Machine-learning estimates for possibly hypothetical materials.

Ni2Sc2O5 (P-3m1), (0001) surface by an ML model of the study of adsorption in HSE06 (starting from r²SCAN's structures) => adsorption energy of CO by HSE06 -0.24 eV
a-As<sub>46</sub>Ge<sub>39</sub>Si<sub>15</sub> by ML-r2SCAN meta-GGA (remark: a learned potential made the glass) => static dielectric constant 18.2
MgGe<sub>9</sub>Se<sub>18</sub> (R-3m, No. 166) by ML-r²SCAN+rVV10 => bulk modulus 36.2 GPa
H in Ti at 700 K by ML-r2SCAN meta-GGA => free energy of segregation to grain boundaries 0.01 eV
Re3Mn3As4 (R-3) by ML-r2SCAN meta-GGA => bulk modulus 114 GPa
MgGa2O4 (Imma), N on O's site by ML-HSE06 hybrid DFT (remark: further charges may be stable) => transition level above valence band (+1/0) 1.19 eV
CaMnTiO<sub>4</sub> (Pnma, No. 62), temp. 300 K by ML-r²SCAN+U => isotopically pure lattice thermal conductivity 4.2 W/(m K)
Zr<sub>2</sub>Pd<sub>3</sub>Sc (P4/mmm, No. 123) by ML-r2SCAN meta-GGA => shear modulus 28.5 GPa
Ba7Zr(BO3)6 (R-3), Ni on Zr's site, in the growth that favours it most by ML-r²SCAN with HSE06 band edges (remark: further charges may be stable) => formation energy with Fermi level in mid gap -0.92 eV
a-Ta<sub>0.79</sub>Si<sub>0.21</sub>O<sub>2.395</sub> by ML-r²SCAN+rVV10 (remark: a learned potential made the glass) => Young's modulus 84 GPa
K<sub>2</sub>SiCl<sub>6</sub> (C2/m, No. 12), (100) surface, from the bulk band edges by ML-HSE06 hybrid DFT => ionization energy 7.26 eV
bilayer V2Se by ML-r²SCAN+rVV10 (remark: this method failed a lab check) => work of separation 0.489 J/m²